Surrogate-model predictions

| crystal | case | functional | remark | -2/-3 level relative to the VBM [eV] |
|---|---|---|---|---|
| m-HfO2 | complex of a rhenium atom occupying a hafnium site and a S_O substitution | ML-predicted HSE06 | shallow levels aren't counted | 5.57 |